Machine-learning estimates, not calculations

According to ML-r2SCAN+rVV10, TiGa$_3$ (101) [I4/mmm] on CsGeI$_3$ (11$\bar{2}$0) [R3m] (remark: this method failed a lab check: work of separation) has a work of separation of 0.9 J/m2. At the ML-r2SCAN+rVV10 level, Sb (0001) bonded to NaTaO$_3$ (010) (remark: this method failed a lab check: a work of adhesion's change between two substrates) shows a work of separation of 0.3 J/m2. According to ML-r2SCAN+rVV10, ErMg (111) [Pm$\bar{3}$m] on La$_2$Si$_2$O$_7$ (001) [P2$_1$/c] (remark: this method failed a lab check: work of separation) has a work of separation of 2.1 J/m2. According to ML-r2SCAN+rVV10, NbN (10$\bar{1}$2) [P$\bar{6}$m2] on AuSn$_4$ (010) [Ccce] has a work of separation of 2.8 J/m2. According to ML-r2SCAN+rVV10, I4/mmm TaNi2(112) on Fm-3m MgO(100) (remark: this method failed a lab check: work of separation) has a work of separation of 1.3 J/m2. According to ML-r2SCAN+rVV10, Cu$_2$SiS$_3$ (010) [Cc] on InSb (110) [F$\bar{4}$3m] has a work of separation of 0.4 J/m2. According to ML-r2SCAN+rVV10, CoGe$_2$ (111) [Cmce] on CuAl (001) [C2/m] has a work of separation of 2.8 J/m2. At the ML-r2SCAN+rVV10 level, SrSi$_6$N$_8$ (100) [Imm2] on Ag$_2$BaGeS$_4$ (001) [I$\bar{4}$2m] shows a work of separation of 1.3 J/m2. At the ML-r2SCAN+rVV10 level, P63/mmc Ru(0001) on C2/c Cu6Sn5(100) shows a work of separation of 3.3 J/m2. According to ML-r2SCAN+rVV10, Mo$_3$B$_2$ (100) [P4/mbm] on AgCl (100) [Fm$\bar{3}$m] (remark: this method failed a lab check: work of separation) has a work of separation of 2.4 J/m2. At the ML-r2SCAN+rVV10 level, Cr (110) bonded to Pd$_2$Si (0001) (remark: this method has passed no lab check, and failed one on pairs that react) shows a work of separation of 3.3 J/m2. At the ML-r2SCAN+rVV10 level, CoGa (110) [Pm$\bar{3}$m] on SrHfO$_3$ (101) [Pnma] (remark: this method failed a lab check: work of separation) shows a work of separation of 1.4 J/m2.